{"formula": "TiN(100) (Fm-3m)/Sb2S3(100) (Pnma)", "xc": "ML-r²SCAN+rVV10", "remark": "this method failed a lab check", "work of separation [J/m²]": 0.67}
{"formula": "I4/m Nb5Te4(100) on I4/mmm Ca4P2O(001)", "xc": "ML-r²SCAN+rVV10", "remark": "this method failed a lab check", "work of separation [J/m²]": 0.37}
{"formula": "P-3m1 MgBr2(0001) on I-42d CdSnAs2(110)", "xc": "ML-r²SCAN+rVV10", "remark": "this method failed a lab check", "work of separation [J/m²]": 0.17}
{"formula": "Cu(111) (Fm-3m)/ThOTe(001) (P4/nmm)", "xc": "ML-r²SCAN+rVV10", "remark": "this method failed a lab check", "work of separation [J/m²]": 1.00}
{"formula": "MgCl2(0001) (P-3m1)/AlAsO4(01-12) (P3_121)", "xc": "ML-r²SCAN+rVV10", "remark": "this method failed a lab check", "work of separation [J/m²]": 0.19}
{"formula": "Cu2MgSiSe4(010) (Pmn2_1)/CoAl2O4(100) (Fd-3m)", "xc": "ML-r²SCAN+rVV10", "remark": "this method failed a lab check", "work of separation [J/m²]": 1.18}
{"formula": "AgCuS(100) (Cmcm)/GaAs(111)B (F-43m)", "xc": "ML-r²SCAN+rVV10", "remark": "this method failed a lab check", "work of separation [J/m²]": 1.10}
{"formula": "TiS3(101) (P2_1/m)/Li3TaO4(001) (C2/c)", "xc": "ML-r²SCAN+rVV10", "remark": "this method failed a lab check", "work of separation [J/m²]": 0.49}
{"formula": "GaSb(111)A (F-43m)/CaMg2As2(0001) (P-3m1)", "xc": "ML-r²SCAN+rVV10", "remark": "this method failed a lab check", "work of separation [J/m²]": 0.85}
{"formula": "C2/m TaTe2(20-1) on P3121 Te(10-10)", "xc": "ML-r²SCAN+rVV10", "remark": "this method failed a lab check", "work of separation [J/m²]": 0.27}
{"formula": "RuO2(110) (P4_2/mnm)/Cu(111) (Fm-3m), fit 2", "xc": "ML-r²SCAN+rVV10", "remark": "this method failed a lab check", "work of separation [J/m²]": 1.94}
{"formula": "SrCO3(001) (Pnma)/MgAl2Se4(0001) (R-3m)", "xc": "ML-r²SCAN+rVV10", "remark": "this method failed a lab check", "work of separation [J/m²]": 0.27}
{"formula": "RbDyS2(10-14) (R-3m)/MgO(100) (Fm-3m)", "xc": "ML-r²SCAN+rVV10", "remark": "this method failed a lab check", "work of separation [J/m²]": 0.49}
{"formula": "PrAlO3(01-12) (R-3c)/CoGa3(001) (P4_2/mnm)", "xc": "ML-r²SCAN+rVV10", "remark": "this method failed a lab check", "work of separation [J/m²]": 1.91}
{"formula": "NiAl(110) (Pm-3m)/Sr4As2O(001) (I4/mmm)", "xc": "ML-r²SCAN+rVV10", "remark": "this method failed a lab check", "work of separation [J/m²]": 1.09}
{"formula": "Pnma Sr2Si(100) on P-3m1 La2O3(0001), fit 3", "xc": "ML-r²SCAN+rVV10", "remark": "this method failed a lab check", "work of separation [J/m²]": 0.69}
{"formula": "TaSi2(10-11) (P6_422)/Sc2Se3(001) (Fddd)", "xc": "ML-r²SCAN+rVV10", "remark": "this method failed a lab check", "work of separation [J/m²]": 1.06}
{"formula": "PrMg(100) (Pm-3m)/Zr3GeO8(101) (I-42m)", "xc": "ML-r²SCAN+rVV10", "remark": "this method failed a lab check", "work of separation [J/m²]": 2.49}
{"formula": "P42/mnm TiO2(100) on Fm-3m ZrN(100)", "xc": "ML-r²SCAN+rVV10", "remark": "this method failed a lab check", "work of separation [J/m²]": 1.78}
{"formula": "YMg(100) (Pm-3m)/ZnS(110) (F-43m)", "xc": "ML-r²SCAN+rVV10", "remark": "this method failed a lab check", "work of separation [J/m²]": 2.32}
{"formula": "Co2B(101) (I4/mcm)/CsPbBr3(010) (Pnma)", "xc": "ML-r²SCAN+rVV10", "remark": "this method failed a lab check", "work of separation [J/m²]": 1.15}
{"formula": "Mg2SiO4(100) (Pnma)/Y2BiO2(001) (I4/mmm)", "xc": "ML-r²SCAN+rVV10", "remark": "this method failed a lab check", "work of separation [J/m²]": 1.58}
{"formula": "I4/mmm In(001) on I4/mmm Pr2O2Te(101)", "xc": "ML-r²SCAN+rVV10", "remark": "this method failed a lab check", "work of separation [J/m²]": 0.71}
{"formula": "Ag3Sn(100) (Pmmn)/Ar(111) (Fm-3m)", "xc": "ML-r²SCAN+rVV10", "remark": "this method failed a lab check", "work of separation [J/m²]": 0.16}
{"formula": "Fm-3m NaBr(100) on Pm-3m RbCaF3(110), fit 3", "xc": "ML-r²SCAN+rVV10", "remark": "this method failed a lab check", "work of separation [J/m²]": 0.46}
{"formula": "MoTe2(001) (P2_1/m)/AlN(10-10) (P6_3mc)", "xc": "ML-r²SCAN+rVV10", "remark": "this method failed a lab check", "work of separation [J/m²]": 0.51}
{"formula": "Fm-3m KF(100) on P63/m Si3N4(11-20)", "xc": "ML-r²SCAN+rVV10", "remark": "this method failed a lab check", "work of separation [J/m²]": 1.57}
{"formula": "TaN(10-10) (P-62m)/Sr2Ru3O10(10-1) (C2/m)", "xc": "ML-r²SCAN+rVV10", "remark": "this method failed a lab check", "work of separation [J/m²]": 5.19}
{"formula": "Cr2AlC(0001) (P6_3/mmc)/Ta3N5(001) (Cmcm)", "xc": "ML-r²SCAN+rVV10", "remark": "this method failed a lab check", "work of separation [J/m²]": 3.39}
{"formula": "CoSi2(111) (Fm-3m)/Ag2ZnSnS4(103) (I-42m)", "xc": "ML-r²SCAN+rVV10", "remark": "this method failed a lab check", "work of separation [J/m²]": 1.41}
{"formula": "Fd-3m Ca2Ta2O7(110) on I41/a CaZnF4(112)", "xc": "ML-r²SCAN+rVV10", "remark": "this method failed a lab check", "work of separation [J/m²]": 1.16}
{"formula": "InSb(110) (F-43m)/Na2S(110) (Fm-3m)", "xc": "ML-r²SCAN+rVV10", "remark": "this method failed a lab check", "work of separation [J/m²]": 0.51}